A fitted model's guesses (not calculations):

At the ML-r²SCAN + spin-orbit coupling level, YZn2Ge2F15 [P3m1] shows a valence spin splitting of 0.03 meV.
According to ML-DFT (r2SCAN), triclinic Nd2Hg(SO4)2(TeO3)2 [P-1] has a widest phonon gap of 200 cm-1.